an ML model of a learned potential gives amorphous Ge₀.₃₅Sb₀.₁₈Te₀.₁₁Se₀.₃₆ a density of 5.1 g cm⁻³. ML-HSE06 gives KCaCoH6 (P-1) a predicted energy gap of 4.1 eV.